Hint: cubic Zn₀.₂₀₁₄Hg₀.₈₀₅₆Sb₀.₀₄₉Se₀.₉₄₅ (#216) has an ML-estimated bandgap of 0.23 electronvolts.

Er₂CoNiO₅ (erbium cobalt nickel oxide) has a room-temperature ML-estimated fundamental band gap of 2.51 eV.

Properties of Tl₂TeO₆
ML-estimated band gap: 2.01 electron volts

-- ML-estimated band gap of Tl₄CaTe₂Cl₁₄ is 2.8 eV

At room temperature, CuSrSeC has an ML-estimated energy gap of 2.1 eV.

For comparison, TlAsPbO4 has an ML-estimated band-gap energy of 3.34 electron-volts.

Near room temperature, the ML-estimated bandgap of Fe₀.₉₆V₀.₀₄F₂ (iron vanadium fluoride) is 5.23 eV.

IIRC the ML-estimated energy gap of Cs₄GeSe₄ is around 2.24 eV.